Mg15Ti2Te14NF4 (Pm) by ML-r2SCAN -> crystallographic density D_x 4.11 g/cc
CsTc2I8 (C2/m, no. 12) by ML-r²SCAN+rVV10 -> crystallographic density D_x 4.96 g/cc
KBaCoH6 (F-43m, no. 216) by ML-r2SCAN -> crystallographic density D_x 3.42 g/cc
Ca2SmRuO6 (C2/m, no. 12) by ML-r²SCAN+rVV10 -> crystallographic density D_x 5.49 g/cc
Li4Y3GaC8N16 (P4/m, no. 83) by ML-r2SCAN -> crystallographic density D_x 2.74 g/cc
CSn5Sb4 (I4/mmm) by ML-r²SCAN+rVV10 -> crystallographic density D_x 6.88 g/cc
Sn7InHf8O24 (P1) by ML-B3LYP -> crystallographic density D_x 7.82 g/cc
ScHf4O4 (C2/m) by ML-r2SCAN -> crystallographic density D_x 11.2 g/cc